crystal; method; interfacial energy γ [J m⁻²]
Ca on Cd2SeTe(110); ML-r²SCAN; -4.23
Ga/BP(001) contact; ML-r²SCAN; 0.91
YAg on CdS(0001); ML-r²SCAN; -2.49
TaMoN on ZnSe(001); ML-r²SCAN; 0.06
Y5Si3/InGaAs2(001) contact; ML-r²SCAN; -1.22
YB12/Si(001) contact, with Li segregation; ML-r²SCAN; 1.20
EuSi2 on InGaAs2(001); ML-r²SCAN; -0.38
VP4 on Ge(110); ML-r²SCAN; 1.02
ZrIr2/Si(110) contact; ML-r²SCAN; -0.10
TiSb/H-terminated diamond(001) contact; ML-r²SCAN; 1.15
CrP2/Si(111) contact; ML-r²SCAN; 1.25
CaGe/AlGaN2(000-1) contact; ML-r²SCAN; 1.33
CuSe2/AlN(0001) contact; ML-r²SCAN; 1.59
TiFe2Ga on AlN(10-10); ML-r²SCAN; 2.13
NbPt2/α-Ga2O3(0001) contact; ML-r²SCAN; 1.49
YPt2/Si(001) contact, with Au segregation; ML-r²SCAN; 0.07
PdBi2/BAs(001) contact; ML-r²SCAN; 0.64
ZrAg on InAlP2(001); ML-r²SCAN; -0.93
Mo5Si3 on InGaP2(110); ML-r²SCAN; 1.39
La4Rh3/GaN(000-1) contact; ML-r²SCAN; 0.70
VAu2/F-terminated diamond(110) contact; ML-r²SCAN; -3.80
ZrB2 on Si(001); ML-r²SCAN; 2.03
NiP on InGaAs2(001); ML-r²SCAN; 1.13
YGa2/H-terminated diamond(001) contact; ML-r²SCAN; 1.41